Output of a DFT surrogate for possibly hypothetical materials:

[ML-DFT (r2SCAN)] Y8AgIn2 (C2/m, monoclinic): predicted electronic band gap = 0.0 eV
[ML-DFT (r2SCAN)] NaMoO2(AsO4) (Pnma, orthorhombic): predicted electronic band gap = 3.1 eV
[ML-r2SCAN+rVV10] Na4AlS3 (C2/m, monoclinic): predicted electronic band gap = 2.7 eV
[ML-r2SCAN+rVV10] Ge12H11NO3Te2 (P-1): predicted electronic band gap = 1.2 eV